# Neural-network predictions (not first-principles results)

1. NiTe₂O₅ (Pnma, #62): ML-DFT-HSE06 high-frequency dielectric constant 4.16
2. ZnB₁₂C₂ (Imma, #74): ML-DFT-HSE06 high-frequency dielectric constant 7.57
3. Cd₂Ni₂SF₆ (Fd3̄m, #227): ML-DFT-HSE06 high-frequency dielectric constant 3.10
4. Ag₂AlBS₄ (I4̄, #82): ML-DFT-HSE06 high-frequency dielectric constant 5.76
5. titanium iron oxide TiFe₂O₆ (Cm, #8): ML-r²SCAN+U and HSE06 high-frequency dielectric constant 7.00
6. cesium potassium thallium arsenide Cs₂KTlAs₂ (Ibam, #72): ML-DFT-HSE06 high-frequency dielectric constant 6.97
7. Ge₄H₁₀Cl₂FeN₂ (C2/c, #15): ML-r²SCAN+rVV10 and HSE06 high-frequency dielectric constant 3.35
8. beryllium manganese oxide BeMnO₂ (P4₂/n, #86): ML-DFT-HSE06 high-frequency dielectric constant 3.45